Surrogate-model predictions

{"compound": "2H-MoS2", "system": "Si(S)–Sn(Mo) pair", "method": "ML-predicted HSE06 hybrid DFT", "pair binding energy (Si(S)⁰ + Sn(Mo)⁻ -> (Si(S)-Sn(Mo))⁻, positive if bound) [eV]": 0.7}